Calculated results with some random noise added

{"formula": "Al2O3", "sg": "C2/m", "case": "S atom at an interstitial site, q = 0, θ-phase", "xc": "approximate r2SCAN", "activation energy for migration (along [0 1 0]) [eV]": 0.64}
{"formula": "HfO2", "sg": "Pca21", "case": "interstitial O immediately neighbouring Si substituting for Hf", "xc": "approximate HSE06", "remark": "some electrons of Si_Hf–O_i(-4) may be the host's own", "binding energy (attraction positive) for Si_Hf(-2) + O_i(-2) → Si_Hf–O_i(-4) [eV]": 0.16}
{"formula": "alpha-quartz SiO2", "sg": "P3221", "case": "Al substituting for Si as a nearest neighbour of a single K interstitial", "xc": "approximate HSE06", "binding energy of the +1 complex [eV]": 0.92}
{"formula": "B1 MgO", "case": "substitutional sodium on the magnesium sublattice next to a missing oxygen atom", "xc": "approximate HSE06", "binding energy (Fermi level at mid-gap) [eV]": 0.79}
{"formula": "silicon", "case": "C at a Si site next to an extra, interstitial Co atom", "xc": "approximate HSE06", "thermodynamic charge transition level (+1/0) from the valence band [eV]": 0.51}
{"formula": "α-quartz GeO2", "case": "nearest-neighbour configuration of N at a site normally held by O and a vacancy left by a missing O atom", "xc": "approximate HSE06", "remark": "N_O–v_O(+1) has rearranged away from the named sites", "charge-conserving binding energy for N_O(0) + v_O(+1) → N_O–v_O(+1) [eV]": 2.47}
{"formula": "cubic BN", "case": "1NN complex of a single Be atom replacing B with a single O atom replacing N", "xc": "approximate HSE06", "remark": "at or just beyond a band edge in HSE06", "transition level above valence band (0/-2) [eV]": 6.51}
{"formula": "wurtzite GaN", "case": "complex of an Al atom occupying a Ga site and F on the N site", "xc": "approximate HSE06", "binding energy with the Fermi level at the valence band's top [eV]": -0.26}
{"formula": "4H-SiC", "case": "C interstitial paired with one P atom in place of a host C atom at nearest-neighbour distance", "xc": "approximate HSE06", "remark": "P_C–C_i(+3) has rearranged away from the named sites", "energy released by the reaction P_C(+1) + C_i(+2) → P_C–C_i(+3) [eV]": -1.16}
{"formula": "HfZrO4", "sg": "Pc", "case": "vacancy of O next to a vacancy of Zr, an ordered alloy", "xc": "approximate HSE06", "remark": "v_O–v_Zr(-6) may not be converged", "thermodynamic -4/-6 level above the valence band [eV]": 4.85}
{"formula": "crystalline InGaZnO4, with Ga and Zn ordered in rows", "case": "complex of a single Si atom replacing Ga and the O vacancy at nearest-neighbour separation", "xc": "approximate HSE06", "energy released by the reaction Si_Ga(+1) + v_O(+2) → Si_Ga–v_O(+3) [eV]": -0.34}
{"formula": "rhombohedral LaAlO3", "case": "As_i(-1)", "xc": "approximate HSE06", "remark": "r2SCAN's barrier changed by -0.35 eV from the smaller supercell to the larger, so it may not be converged in the cell's size", "migration barrier (in all three dimensions) [eV]": 0.63}
{"formula": "diamond", "case": "complex of boron at a carbon site and substitutional oxygen on the carbon sublattice", "xc": "approximate HSE06", "position of the +1/0 level above the VBM [eV]": 1.27}
{"formula": "wurtzite AlN", "case": "N vacancy", "xc": "approximate HSE06", "-1/-2 transition level relative to the CBM (downward) [eV]": 0.15}
{"formula": "rock-salt TiC", "case": "In on the Ti site paired with a Ti vacancy", "xc": "approximate r2SCAN", "remark": "The search reached its limit of time before it had tried every likely hop, so a lower path is likelier than usual; The C atoms round a vacancy of Ti can bond to each other in many ways, of which a search meets only some", "energy barrier for diffusion (excluding formation) (in all three dimensions) [eV]": 5.56}
{"formula": "Si2N2O", "sg": "Cmc21", "case": "interstitial Cu [+1], orthorhombic", "xc": "approximate HSE06", "migration barrier (along [0 0 1]) [eV]": 0.17}
{"formula": "beta-Si3N4", "case": "nearest-neighbour configuration of substitutional O on the N site and a vacant N site", "xc": "approximate HSE06", "location of ε(0/-1) above the valence band edge [eV]": 3.99}
{"formula": "bixbyite Y2O3", "case": "Zr_Y-Zr_Y pair", "xc": "approximate HSE06", "binding energy for Zr_Y(-1) + Zr_Y(0) → Zr_Y–Zr_Y(-1) [eV]": -0.11}
{"formula": "hafnon, HfSiO4", "case": "N at a site normally held by O immediately neighbouring B occupying one Si site", "xc": "approximate HSE06", "transition level above valence band (-1/-2) [eV]": 2.98}
{"formula": "zinc-blende CdTe", "case": "Na-on-Cd substitution paired with substitutional P on the Te site at nearest-neighbour distance", "xc": "approximate HSE06", "energy lowering upon pairing, Na_Cd(-1) + P_Te(-1) → Na_Cd–P_Te(-2) [eV]": -0.99}
{"formula": "zinc-blende GaAs", "case": "nearest-neighbour pair of the Mg-on-Ga substitution and the C_As substitutional defect", "xc": "approximate HSE06", "binding energy (Fermi level at the conduction band's bottom) [eV]": -0.22}
{"formula": "wurtzite ZnO", "case": "Si substituting for Zn adjacent to In occupying one Zn site", "xc": "approximate HSE06", "complex binding energy, In_Zn(+1) + Si_Zn(+2) → In_Zn–Si_Zn(+3) [eV]": -0.87}
{"formula": "beta-Ga2O3", "sg": "C2/m", "case": "S substituting for O as a nearest neighbour of a single F atom replacing O", "xc": "approximate HSE06", "binding energy of the complex formed via F_O(+1) + S_O(0) → F_O–S_O(+1) [eV]": -0.26}
{"formula": "monoclinic ZrO2", "case": "nearest-neighbor pair of interstitial hydrogen and an aluminum atom occupying a zirconium site", "xc": "approximate HSE06", "binding energy of the pair in charge state -2 [eV]": -0.22}
{"formula": "rutile SnO2", "case": "Mo on interstitial sites in charge state +3, unpaired electrons: 3", "xc": "approximate HSE06", "remark": "At the lowest form or the saddle a carrier is only weakly bound, and spreads over much of the supercell; If the spin changes on the way, to 1 unpaired electrons, the barrier in r2SCAN could be as low as 1.38 eV; If the spin changes on the way, to 1 unpaired electrons, the barrier in HSE06 could be as low as 1.51 eV", "migration barrier (along [1 0 0]) [eV]": 1.89}
{"formula": "tetragonal SrTiO3", "sg": "I4/mcm", "case": "Na occupying one Sr site and Al at a site normally held by Ti on neighbouring sites", "xc": "approximate HSE06", "remark": "sensitive to the host's soft mode; the perfect host can distort, which the reference lacks", "pair binding energy at total charge -2 [eV]": -0.31}
{"formula": "2H-WSe2", "sg": "P63/mmc", "case": "N substituting for Se next to Nb at a W site", "xc": "approximate HSE06", "binding energy for all-neutral constituents [eV]": 0.68}
{"formula": "zinc-blende GaP", "case": "Mg on Ga's site next to a vacancy of Ga", "xc": "approximate HSE06", "remark": "Mg_Ga–v_Ga can rearrange into a lower defect; v_Ga can rearrange into a lower defect", "energy lowering upon pairing, Mg_Ga(-1) + v_Ga(-2) → Mg_Ga–v_Ga(-3) [eV]": -0.49}
{"formula": "c-In2O3", "case": "complex of the In vacancy and a F atom at an interstitial site", "xc": "approximate HSE06", "remark": "v_In–F_i(0) can rearrange into a lower defect; the host may rearrange around v_In–F_i(0); v_In–F_i can rearrange into a lower defect; v_In(+2) can rearrange into a lower defect; the host may rearrange around v_In(+2); F_i(+1) can rearrange into a lower defect; F_i can rearrange into a lower defect", "binding energy (positive if they attract) (Fermi level at the host's own trapped hole's level) [eV]": -0.12}
{"formula": "SnO", "sg": "P4/nmm", "case": "magnesium migration by the interstitial mechanism, tetragonal, charge +2", "xc": "approximate HSE06", "remark": "r2SCAN's barrier changed by +0.50 eV from the smaller supercell to the larger, so it may not be converged in the cell's size", "rate-limiting migration barrier (in all three dimensions) [eV]": 1.97}